Estimates for ideal, clean interfaces

ML-estimated r²SCAN+rVV10 run on Fm-3m Rh(111) on Pnma NiGe(001) finished: interfacial work of separation = 3.5 J m⁻²
ML-estimated r²SCAN+rVV10 run on F-43m LiZnP(110) on Fm-3m CaF2(110) finished: interfacial work of separation = 1.2 J m⁻²
ML-estimated r²SCAN+rVV10 run on Pm-3m YAg(110) on C2/m Nb6C5(11-1) finished: interfacial work of separation = 3.4 J m⁻²
ML-estimated r²SCAN+rVV10 run on Pn-3m Cu2O(111) on Fd-3m ZnRh2O4(111) finished: interfacial work of separation = 1.7 J m⁻²